Calculated results with some random noise added

Task: estimate the approximate HSE result for a substitutional Y impurity at the Hf site paired with a substitutional In impurity at the Hf site (Y_Hf–In_Hf) in m-HfO₂ (remark: the host may rearrange around In_Hf–Y_Hf(0); the host may rearrange around In_Hf(+1); the host may rearrange around Y_Hf(+1)).
Answer: pairing energy for Fermi level at the host's own trapped hole's level (positive if bound) 1.23 eV